Bi33GaIn34O (423) surface in P1, no. 1 / ML-r²SCAN / E_surf: 0.29 J/m^2
cesium orthotitanate in P4_2/nmc, no. 137 / ML-r²SCAN / mh*: 4.6 m₀
manganese in aluminum at 850 K / ML-r²SCAN / grain boundary segregation free energy: -0.09 eV
Al2Zn7Co5O17 in C2/m / ML-r²SCAN / isotropic average of the lattice thermal conductivity tensor at 300 K without isotopic disorder (phonon Boltzmann equation, r2SCAN meta-GGA): 23.3 W m-1 K-1